Machine-learning estimates, not calculations

formula; symmetry; case; method; migration barrier [eV]
gallium phosphide; #216; interstitial Te (Te(i)) diffusion, zinc-blende, q = -2; estimated HSE06; 1.18
alumina; #167; interstitial Mn (Mn(i)) diffusion, corundum, q = +4; ML-predicted r²SCAN; 3.88
Ge; Fd-3m; Cu migration by the vacancy mechanism, diamond-cubic, on Ge's site, paired with a vacancy of Ge, charge 0; ML-predicted HSE06; 0.8
lithium tantalate; #161; interstitial Pd (Pd(i)) diffusion, rhombohedral, q = 0; surrogate r²SCAN; 0.69